Learned estimates of DFT results for possibly hypothetical materials (not first-principles results)

Compound, Space group, Theory, Remark, Result
Rb5Na3Tl6In2I18, C2/c, ML-r2SCAN+rVV10, -, predicted band gap 2.3 eV
"glassy Se-Ge-Te-Si (24 at.% Ge, 22 at.% Te and 19 at.% Si, balance Se)", -, ML-r2SCAN+D3, a learned potential made the glass, predicted gap without tail states 1.5 eV